# Output of a DFT surrogate for possibly hypothetical materials

ML-DFT (r2SCAN) gives the Pd/InAlAs2(110) metal-semiconductor junction an interface energy of -1.63 J/m^2.